A machine-learned model estimated all of the following values to approximate the stated functional; they are not calculations or measurements. Some random noise has been added.

The ML-HSE06 result for the neutral binding energy (referenced to the two isolated neutral defects, positive if pairing is favoured) of P on the Mg sublattice and one N atom in an interstitial position side by side in rock-salt MgO is 5.2 eV.
Next is Rh(001) on SnO2(110) (rutile structure) with N at 0.62 monolayer coverage trapped beneath the film (remark: this method failed a lab check: a work of adhesion's change between two substrates), where ML-r2SCAN+rVV10 puts the relaxed film-substrate work of separation at about 1.1 J/m2.
Applied to the amorphous Lu0.8Ti0.2O1.6/Si(001) heterointerface hosting the Ag_i defect (remark: an idealized interface; a learned potential made the glass), ML-r2SCAN gives the segregation energy (minimum dopant energy over interface sites minus its energy within the semiconductor) as -1.0 eV.
The ML-HSE06 prediction for the binding energy (energy released when two neutral defects form a neutral pair) of a defect pair in Ge with Au on the Ge sublattice next to a single Na interstitial is 1.1 eV.
Modelling a vacancy with two In and two Al on neighbouring lattice sites in silicon with ML-HSE06, one finds that the vacancy-dopant cluster binding energy (amount by which the neutral cluster lies below all its isolated neutral parts) is about 5.7 eV.
When an overlayer of Ag(111) on fluorite-type NiSi2(111) with 1.2e15 atoms/cm² of O at the buried interface (remark: this method has passed no lab check, and failed one on pairs that react) is treated with ML-r2SCAN+rVV10, the relaxed interfacial work of separation is 0.7 J/m2.
The ML-HSE06 data give the cluster binding energy (isolated neutral vacancy and dopants minus the neutral cluster) for a dopant-vacancy complex of composition PZn3V in silicon as 7.1 eV.
Turning to W(110) bonded to Fe2P-type Pd2Si(11-21) with 1.3e15 atoms/cm² of O in between (remark: this method has passed no lab check, and failed one on pairs that react), the ML-r2SCAN+rVV10 relaxed work of separation amounts to 1.0 J/m2.
The value we adopt for the ML-r2SCAN work of separation (relaxed, with the impurity staying on whichever surface gives the lower energy) of Y(0001)/tetragonal zirconia-type ZrO2(001) with 7.0 B atoms per square nanometre between film and substrate (remark: not checked against measurements) is about 1.2 J/m².
ML-r2SCAN work of adhesion (energy per area to part the interface into relaxed surfaces, leaving the impurity where the energy is lower) for an overlayer of TiAl(101) on Ti-ended Mn5Si3-type Ti5Si3(10-11) with 1.1e15 atoms/cm² of F at the buried interface (remark: not checked against measurements): 0.8 J/m².
Based on ML-HSE06, the cumulative binding energy for a vacancy with one Zn and two P on neighbouring lattice sites in Ge (remark: all defects neutral) is estimated at 4.1 eV.
For P substituting for O paired with B at a site normally held by Sn at nearest-neighbour distance in rutile SnO2 (remark: all defects neutral), ML-HSE06 gives the defect-defect binding energy as 4.8 eV.
